Surrogate-model predictions

Q: What does ML-estimated r2SCAN give for Ge migration by the interstitial mechanism in CdTe [F-43m] (zinc-blende, charge +4)?
A: The long-range migration barrier is 1.23 eV.

Task: estimate the ML-predicted r2SCAN result for Pd on interstitial sites in charge state +1 in C (diamond-cubic).
Answer: migration barrier 2.14 eV

Q: What does surrogate HSE06 give for Cu on Si's site next to Ta on C's site in 4H-SiC (remark: shallow levels aren't counted)?
A: The energy of the +2/+1 transition above the valence band top is 0.24 eV.

Q: What does ML-predicted HSE06 give for Fe on Ga's site next to La on Ga's site in beta-Ga2O3 [C2/m] (remark: shallow levels aren't counted)?
A: The ε(0/-1) − E_V is 3.73 eV.

Q: What does ML-HSE06 give for a nearest-neighbor pair of Sn on the Si site and Pd substituting for Si in diamond cubic Si [Fd-3m]?
A: The energy gain upon Pd_Si(-1) + Sn_Si(0) → Pd_Si–Sn_Si(-1) is 0.13 eV.

Q: What does estimated HSE06 give for N on O's site next to interstitial Cr in monoclinic HfO2 [P21/c]?
A: The energy gain upon N_O(-1) + Cr_i(+2) → N_O–Cr_i(+1) is 1.29 eV.

Task: estimate the ML-estimated HSE06 result for a complex of a single Ga atom replacing Al and one Li atom in place of a host Al atom at nearest-neighbour separation in θ-Al2O3.
Answer: equilibrium binding energy at mid-gap -0.02 eV

Task: estimate the ML-r2SCAN result for Re_Ir–V_Ir pair in fcc Ir.
Answer: long-range migration barrier 2.59 eV

Q: What does ML-HSE06 give for a complex of a lanthanum atom occupying a gallium site and sodium in place of one gallium atom in zinc-blende GaAs [F-43m]?
A: The binding energy at E_F = mid-gap is 0.04 eV.

Task: estimate the ML-predicted HSE06 result for titanium on the boron site paired with zinc at a boron site in cubic BN.
Answer: binding energy, neutral complex from neutral partners 3.9 eV

Task: estimate the estimated HSE06 result for Ge on interstitial sites with charge 0 in ZnSe (zinc-blende).
Answer: energy barrier for diffusion (excluding formation) 0.68 eV

Task: estimate the surrogate HSE06 result for a single Ag atom replacing Zn in the first coordination shell of Re substituting for Zn in zinc-blende ZnS (remark: shallow levels aren't counted).
Answer: location of ε(+2/+1) above the valence band edge 0.05 eV